Approximate values: calculated results with some random noise added.

Entry for the (F<sub>i</sub> + Sr<sub>Zr</sub>) complex in baddeleyite (ZrO<sub>2</sub>) (remark: Sr_Zr–F_i(-1) can rearrange into a lower defect; the host may rearrange around Sr_Zr–F_i(-1); Sr_Zr–F_i can rearrange into a lower defect; the host may rearrange around Sr_Zr(0); F_i can rearrange into a lower defect): approximate PBE0 pair binding energy (Sr<sub>Zr</sub><sup>0</sup> + F<sub>i</sub><sup>-</sup> -> (Sr<sub>Zr</sub>-F<sub>i</sub>)<sup>-</sup>, positive means attraction) = about 2.1 eV.
According to approximate HSE, the pair binding energy (Al<sub>Si</sub><sup>0</sup> + N<sub>O</sub><sup>0</sup> -> (Al<sub>Si</sub>-N<sub>O</sub>)<sup>0</sup>, positive means attraction) for the (N<sub>O</sub> + Al<sub>Si</sub>) complex in Si<sub>2</sub>N<sub>2</sub>O (#36) equals 0.47 eV.
Our approximate PBE0 estimate of the pair binding energy (Al<sub>In</sub><sup>0</sup> + H<sub>i</sub><sup>+</sup> -> (Al<sub>In</sub>-H<sub>i</sub>)<sup>+</sup>, positive means attraction) for the (H<sub>i</sub> + Al<sub>In</sub>) complex in bixbyite In<sub>2</sub>O<sub>3</sub> (#206) is 0.54 eV.
[approximate HSE] The pair binding energy (E<sub>F</sub> at midgap, positive means attraction) for the (Sc<sub>Ti</sub> + Sc<sub>Ti</sub>) complex in tetragonal SrTiO<sub>3</sub> (remark: sensitive to the host's soft mode; the perfect host can distort, which the reference lacks) is about 0.1 eV.
Within approximate HSE, the pair binding energy (E<sub>F</sub> at the CBM, positive means attraction) for F on O's site next to Ti on Ga's site in β-Ga2O3 (C2/m) comes to 0.2 eV.
When the (V<sub>Y</sub> + F<sub>O</sub>) complex in cubic Y<sub>2</sub>O<sub>3</sub> is treated with approximate HSE, the pair binding energy (E<sub>F</sub> at midgap, positive means attraction) is about 1.6 eV.
The table lists the approximate HSE pair binding energy (Ga<sub>Al</sub><sup>0</sup> + O<sub>N</sub><sup>+</sup> -> (Ga<sub>Al</sub>-O<sub>N</sub>)<sup>+</sup>, positive means attraction) for the (O<sub>N</sub> + Ga<sub>Al</sub>) complex in 2H-AlN as about 0.19 eV.
The predicted pair binding energy (Y<sub>Ca</sub><sup>0</sup> + V<sub>F</sub><sup>-</sup> -> (Y<sub>Ca</sub>-V<sub>F</sub>)<sup>-</sup>, positive means attraction) for Y on Ca's site next to a vacancy of F in CaF2 (Fm-3m), using approximate r²SCAN, is 0.6 eV.
The approximate HSE result for the pair binding energy (E<sub>F</sub> at midgap, positive means attraction) of Si on C's site next to interstitial O in 4H-SiC (P63mc) is 0.52 eV.
Method: approximate r²SCAN; property: pair binding energy (B<sub>C</sub><sup>0</sup> + F<sub>i</sub><sup>+</sup> -> (B<sub>C</sub>-F<sub>i</sub>)<sup>+</sup>, positive means attraction); structure: the (F<sub>i</sub> + B<sub>C</sub>) complex in 4H-SiC (#186); value: 1.9 eV.
